Surrogate-model predictions

crystal	space group	case	theory	remark	result
beta-gallium oxide	C2/m, monoclinic	Sn<sub>Ga</sub>–B<sub>Ga</sub> complex	ML-estimated HSE06 hybrid DFT	shallow levels aren't counted	transition level above valence band (+2/+1) 0.24 eV
wurtzite AlN	P63mc	As on Al's site next to As on N's site	surrogate HSE06 hybrid DFT	-	binding energy (positive if they attract) (between neutral defects) 1.01 eV
zinc-blende boron nitride	-	V<sub>N</sub>-mediated Cl<sub>N</sub> diffusion, q=+1	surrogate HSE06 hybrid DFT	-	migration barrier 7.77 eV
ordered ferroelectric HZO	-	diffusion of interstitial Ta, q=+2	ML-estimated r2SCAN meta-GGA	-	migration barrier 2.35 eV
hafnon (hafnium silicate)	-	Y<sub>Hf</sub>–Na<sub>Si</sub> complex	ML-estimated HSE06 hybrid DFT	shallow levels aren't counted	transition level above valence band (-1/-2) 1.77 eV
monoclinic HfO2	P21/c	Ca on Hf's site next to interstitial Cr	ML-estimated HSE06 hybrid DFT	-	binding energy (positive if they attract) (between neutral defects) 5.62 eV
4H-silicon carbide	-	Cl<sub>i</sub>–Mg<sub>Si</sub> complex	ML-predicted HSE06 hybrid DFT	shallow levels aren't counted	transition level above valence band (0/-1) 0.88 eV
cubic Sc2O3	Ia-3	C on O's site next to C on O's site	ML-predicted HSE06 hybrid DFT	shallow levels aren't counted	transition level above valence band (+8/+6) 0.65 eV
indium phosphide	-	O<sub>P</sub>–Ni<sub>In</sub> complex	surrogate HSE06 hybrid DFT	-	binding energy (positive if they attract) (between neutral defects) 1.65 eV
α-quartz silica	-	H<sub>i</sub>–Cr<sub>i</sub> complex	ML-predicted HSE06 hybrid DFT	-	binding energy (positive if they attract) (Cr_i(0) + H_i(-1) → Cr_i–H_i(-1)) 0.76 eV
bixbyite indium oxide	-	diffusion of interstitial H, q=-1	ML-estimated HSE06 hybrid DFT	-	migration barrier 1.42 eV
monoclinic zirconia	-	In<sub>Zr</sub>–Be<sub>Zr</sub> complex	surrogate HSE06 hybrid DFT	-	binding energy (positive if they attract) (between neutral defects) 1.21 eV